# Values estimated by a neural network for materials that may not exist (not simulated directly)

Within ML-r2SCAN+rVV10, amorphous Si51Hf39Pb10 oxide (remark: a learned potential made the glass) is found to have a volumetric mass density of 5.49 g/cc.
Within ML-DFT-r2SCAN, a-Fe–Co–In (66 at.% Fe, 17 at.% Co and 17 at.% In) (remark: a learned potential made the glass) is found to have a volumetric mass density of 7.99 g/cc.
amorphous Si80K20 oxynitride with 42% N was studied in ML-r2SCAN+rVV10 (remark: a learned potential made the glass), where its volumetric mass density equals 2.60 g/cc.
Within ML-r2SCAN+rVV10, melt-quenched amorphous InHfSnTiOx (In:Hf:Sn:Ti = 45:31:14:10) (remark: a learned potential made the glass) is found to have a volumetric mass density of 7.44 g/cc.
amorphous Sn39In36Zn25 oxide was studied in ML-r2SCAN+rVV10 (remark: a learned potential made the glass), where its volumetric mass density equals 6.55 g/cc.
Within ML-r2SCAN+rVV10, melt-quenched amorphous MgNbGaSnOx (Mg:Nb:Ga:Sn = 29:28:26:17) (remark: a learned potential made the glass) is found to have a volumetric mass density of 4.92 g/cc.
Within ML-r2SCAN+rVV10, melt-quenched amorphous Si-Nb-O-N (cation ratio Si:Nb = 54:46, N/(N+O) = 0.14) (remark: a learned potential made the glass) is found to have a volumetric mass density of 3.41 g/cc.
melt-quenched amorphous InMgSnSiOx (In:Mg:Sn:Si = 61:22:13:4) was studied in ML-r2SCAN+rVV10 (remark: a learned potential made the glass), where its volumetric mass density equals 6.07 g/cc.
Within ML-r2SCAN+rVV10, melt-quenched amorphous Si-Al-B-O-N (cation ratio Si:Al:B = 50:43:7, N/(N+O) = 0.17) (remark: a learned potential made the glass) is found to have a volumetric mass density of 2.68 g/cc.
Within ML-DFT-r2SCAN, a-Ti–Ca–W–La (40 at.% Ti, 38 at.% Ca, 12 at.% W and 10 at.% La) (remark: a learned potential made the glass) is found to have a volumetric mass density of 4.04 g/cc.
melt-quenched amorphous Al-Zr-Hf-O-N (cation ratio Al:Zr:Hf = 59:24:17, N/(N+O) = 0.52) was studied in ML-r2SCAN+rVV10 (remark: a learned potential made the glass), where its volumetric mass density equals 5.20 g/cc.
Within ML-r2SCAN+rVV10, melt-quenched amorphous Ge–Si–Se (11 at.% Ge, 57 at.% Si and 32 at.% Se) (remark: a learned potential made the glass) is found to have a volumetric mass density of 3.46 g/cc.
melt-quenched amorphous zirconium aluminum oxide (Al/(Zr+Al) = 0.08) was studied in ML-r2SCAN+rVV10 (remark: a learned potential made the glass), where its volumetric mass density equals 5.38 g/cc.
amorphous Zr50La31Al19 oxide was studied in ML-r2SCAN+rVV10 (remark: a learned potential made the glass), where its volumetric mass density equals 5.40 g/cc.
Within ML-r2SCAN+rVV10, melt-quenched amorphous Ge–Sb–Te (10 at.% Ge, 55 at.% Sb and 35 at.% Te) (remark: a learned potential made the glass) is found to have a volumetric mass density of 5.96 g/cc.
Within ML-r2SCAN+rVV10, amorphous W36Ta34Al30 oxide (remark: a learned potential made the glass) is found to have a volumetric mass density of 5.64 g/cc.
Within ML-r2SCAN+rVV10, amorphous Sb40Ga18Te42 (remark: a learned potential made the glass) is found to have a volumetric mass density of 5.76 g/cc.
Within ML-r2SCAN+rVV10, melt-quenched amorphous AlLaHfOx (Al:La:Hf = 43:35:22) (remark: a learned potential made the glass) is found to have a volumetric mass density of 5.89 g/cc.
melt-quenched amorphous Zn–Sn–Se (56 at.% Zn, 18 at.% Sn and 26 at.% Se) was studied in ML-r2SCAN+rVV10 (remark: a learned potential made the glass), where its volumetric mass density equals 5.75 g/cc.
Within ML-DFT-r2SCAN, amorphous W41Ir55Au4 (remark: a learned potential made the glass) is found to have a volumetric mass density of 16.23 g/cc.
melt-quenched amorphous W–Ge–Se (23 at.% W, 12 at.% Ge and 65 at.% Se) was studied in ML-r2SCAN+rVV10 (remark: a learned potential made the glass), where its volumetric mass density equals 6.03 g/cc.
melt-quenched amorphous indium magnesium oxide (Mg/(In+Mg) = 0.16) was studied in ML-r2SCAN+rVV10 (remark: a learned potential made the glass), where its volumetric mass density equals 6.46 g/cc.
melt-quenched amorphous Y–Co–Si (18 at.% Y, 13 at.% Co and 69 at.% Si) was studied in ML-DFT-r2SCAN (remark: a learned potential made the glass), where its volumetric mass density equals 4.52 g/cc.
Within ML-r2SCAN+rVV10, melt-quenched amorphous Ge–As–Se (5 at.% Ge, 29 at.% As and 66 at.% Se) (remark: a learned potential made the glass) is found to have a volumetric mass density of 4.34 g/cc.
a-Co–B (92 at.% Co and 8 at.% B) was studied in ML-DFT-r2SCAN (remark: a learned potential made the glass), where its volumetric mass density equals 8.71 g/cc.
Within ML-DFT-r2SCAN, a-Fe–Co–Zr (64 at.% Fe, 31 at.% Co and 5 at.% Zr) (remark: a learned potential made the glass) is found to have a volumetric mass density of 7.94 g/cc.
Within ML-r2SCAN+rVV10, melt-quenched amorphous Ge–As–Sb–Te (25 at.% Ge, 42 at.% As, 20 at.% Sb and 13 at.% Te) (remark: a learned potential made the glass) is found to have a volumetric mass density of 5.42 g/cc.
amorphous Ni76Al24 oxide was studied in ML-r2SCAN+rVV10 (remark: a learned potential made the glass), where its volumetric mass density equals 4.92 g/cc.
Within ML-r2SCAN+rVV10, melt-quenched amorphous CaNbSiOx (Ca:Nb:Si = 57:23:20) (remark: a learned potential made the glass) is found to have a volumetric mass density of 3.45 g/cc.
melt-quenched amorphous SnSiBiZnOx (Sn:Si:Bi:Zn = 74:13:9:4) was studied in ML-r2SCAN+rVV10 (remark: a learned potential made the glass), where its volumetric mass density equals 6.18 g/cc.
Within ML-r2SCAN+rVV10, melt-quenched amorphous Ge–Te–Se (24 at.% Ge, 5 at.% Te and 71 at.% Se) (remark: a learned potential made the glass) is found to have a volumetric mass density of 4.23 g/cc.
Within ML-r2SCAN+rVV10, melt-quenched amorphous TaZrBiOx (Ta:Zr:Bi = 69:28:3) (remark: a learned potential made the glass) is found to have a volumetric mass density of 7.18 g/cc.